Within ML-r²SCAN, an InNiRe4(10-10) slab (P6_3mc, no. 186) is found to have a surface energy of 2.1 J/m2. Within ML-r²SCAN+rVV10, amorphous Ge–Si–Te (12 at.% Ge, 27 at.% Si and 61 at.% Te) (remark: a learned potential made the glass) is found to have a formation energy of 0.0 eV/atom. Within ML-r²SCAN, an Au3Cu contact to zinc sulfide (001) is found to have an interface energy of 0.9 J/m². The (0001) surface of Li3NZn (R3m) was studied in ML-r²SCAN, where its surface energy equals 0.5 J/m2. A neutral vacancy on the nickel sublattice (V_Ni) in AlNi3Ti (Cmcm, no. 63) (under nickel-rich conditions) was studied in ML-r²SCAN, where its formation energy equals 1.3 eV. a Gd8Nb7O32V(13-1) slab (C2, no. 5) (from the bulk band edges) was studied in ML-r²SCAN, where its ionization potential equals 7.2 eV. C13H9Fe2NO6S (P-1, no. 2) was studied in ML-r²SCAN+rVV10, where its estimated band gap equals 2.4 eV. a BBeNb(110) slab (I-4m2, no. 119) was studied in ML-r²SCAN, where its surface energy equals 3.5 J/m2. O32Sr2Ta15 (R-3, no. 148) was studied in ML-r²SCAN, where its resistivity at 300 K equals 215 μΩ cm. a Co4MnU(331) slab (F-43m, no. 216) was studied in ML-r²SCAN+rVV10, where its work function equals 4.1 eV. Within ML-r²SCAN with HSE06 band edges, a TaMoN contact to 6H-SiC(0001) (remark: this method failed a lab check) is found to have an electron barrier of 0.9 eV. Within ML-r²SCAN, a scandium contact to β-Ga2O3(001) is found to have an interface energy of -6.6 J/m².